Surrogate-model predictions

Hf0.5Zr0.5O2 in hafnia's polar orthorhombic form, with Hf and Zr in alternate (001) planes, nearest-neighbour configuration of one Sr atom in place of a host Hf atom and Cr at an interstitial site by ML-HSE06 → pair binding energy at total charge -1 0.7 eV
diamond-cubic Ge (Fd-3m), nearest-neighbor pair of substitutional P on the Ge sublattice and a N atom occupying a Ge site by surrogate HSE06 → fixed-charge binding energy for N_Ge(-1) + P_Ge(+1) → N_Ge–P_Ge(0) 1.1 eV